amorphous Ti75Co20Nb5 by ML-r2SCAN (remark: a learned potential made the glass) => energy of formation ΔEf -0.02 eV atom⁻¹